Surrogate-model predictions for materials that may not exist.

ML-r2SCAN+rVV10 predicts that triclinic GeTe3Tl3 (space group #2) has a bulk modulus B of 19.8 GPa. ML-DD-RSH-CAM gives a V_O center in monoclinic scandium orthoniobate (ScNbO4) (space group #13) (remark: further charges may be stable) an E(0/-) - E_VBM of 5.26 eV.